## LiBiTeSe (space group P63mc)
ML-r²SCAN+rVV10 results
electron effective mass m*: 0.25 m₀

## Ni5Sn5Se6O9 (space group #81)
ML-r²SCAN+U results
electron effective mass m*: 0.5 m₀

## Cs2RbAsTe3 (space group #15)
ML-r²SCAN+rVV10 results
electron effective mass m*: 1.1 m₀

## Cs2ReI4Cl2 (space group #12)
ML-r²SCAN+rVV10 results
electron effective mass m*: 6 m₀

## SbC2N2H5F6 (space group #14)
ML-r²SCAN+rVV10 results
electron effective mass m*: 4 m₀

## Ge6H20Cl4Se4 (space group C2/m)
ML-r²SCAN+rVV10 results
electron effective mass m*: 0.6 m₀

## AlIn2FeCo4O12 (space group P21)
ML-r²SCAN+U results
electron effective mass m*: 7 m₀

## Rb2GdYS4 (space group #164)
ML-r²SCAN+rVV10 results
electron effective mass m*: 0.6 m₀

## Li7Be3BH16 (space group #11)
ML-r²SCAN results
electron effective mass m*: 0.9 m₀

## TlZnMoF7 (space group #63)
ML-r²SCAN+U results
electron effective mass m*: 11 m₀

## MgGa2Br8 (space group C2/m)
ML-r²SCAN+rVV10 results
electron effective mass m*: 0.5 m₀

## CsKMgI4 (space group #194)
ML-r²SCAN+U+rVV10 results
electron effective mass m*: 0.4 m₀

## SrBePoP2Ir2 (space group #154)
ML-r²SCAN+rVV10 results
electron effective mass m*: 0.6 m₀

## P28H40Cl4As2Ta (space group #1)
ML-r²SCAN+rVV10 results
electron effective mass m*: 7 m₀

## K3GdI6 (space group #5)
ML-r²SCAN+rVV10 results
electron effective mass m*: 29 m₀

## Ag3TaSe4 (space group #215)
ML-r²SCAN+rVV10 results
electron effective mass m*: 1.0 m₀